Estimated by a model fitted to DFT

Task: estimate the surrogate HSE06 result for the 1NN complex of the Ba_Hf substitutional defect with Fe occupying one Hf site in monoclinic HfO2.
Answer: binding energy for Ba_Hf(0) + Fe_Hf(+1) → Ba_Hf–Fe_Hf(+1) 1 eV

Q: What does ML-estimated HSE06 give for substitutional Mg on the Ga site next to Sr substituting for Ga in zinc-blende GaAs (F-43m)?
A: The binding energy (positive if they attract) (Mg_Ga(-1) + Sr_Ga(+1) → Mg_Ga–Sr_Ga(0)) is 0.38 eV.

Task: estimate the estimated HSE06 result for a H interstitial beside Be on the Al site in alpha-Al2O3 (R-3c).
Answer: binding energy (positive if they attract) (Be_Al(-1) + H_i(-1) → Be_Al–H_i(-2)) -0.3 eV

Q: What does ML-predicted HSE06 give for one Al atom in place of a host Ga atom next to the Na interstitial in wurtzite GaN (P63mc)?
A: The binding energy with the Fermi level at the conduction band's bottom is 0 eV.